non-crystalline Si–Ti–O–N (34.9 at.% Si, 5.2 at.% Ti, 19.2 at.% O and 40.7 at.% N) | ML-r2SCAN+rVV10 (remark: a learned potential made the glass) | formation energy: -1.67 eV/atom
amorphous W69Al25P6 | ML-DFT (r2SCAN) (remark: a learned potential made the glass) | formation energy: 0.20 eV/atom
non-crystalline In18.2Ga12.7Zn11.4O57.7 | ML-r2SCAN+rVV10 (remark: a learned potential made the glass) | formation energy: -1.79 eV/atom
non-crystalline BiSiTe (atomic ratio Bi:Si:Te = 12:44:44) | ML-r2SCAN+rVV10 (remark: a learned potential made the glass) | formation energy: 0.05 eV/atom